Calculated results with some random noise added

formula; symmetry; case; theory; remark; result
polar orthorhombic HfO2; -; Al in place of one Hf atom next to a V_O vacancy; approximate HSE06; the host may rearrange around Al_Hf(+1); binding energy (positive if they attract) (Fermi level at the host's own trapped hole's level) 0.65 eV
θ-Al2O3; -; Ca(i) [+2]; approximate r2SCAN; -; migration enthalpy (along [0 1 0]) 0.71 eV
4H-SiC; P63mc; substitutional O on the C site and the Al_Si substitutional defect side by side; approximate HSE06; -; pair binding energy for a Fermi level at mid-gap 1.57 eV
monoclinic ZrO2; P21/c; Al_Zr substitution next to a missing oxygen atom; approximate HSE06; -; reaction energy gain for Al_Zr(0) + v_O(+2) → Al_Zr–v_O(+2) 1.1 eV
alpha-quartz SiO2; P3221; C_O-F_i complex; approximate HSE06; C_O–F_i can rearrange into a lower defect; transition level above valence band (+1/0) 2.88 eV
wurtzite GaN; P63mc; Be interstitial beside substitutional As on the N sublattice; approximate HSE06; the host may rearrange around As_N–Be_i(0); neutral complex dissociation energy 0.29 eV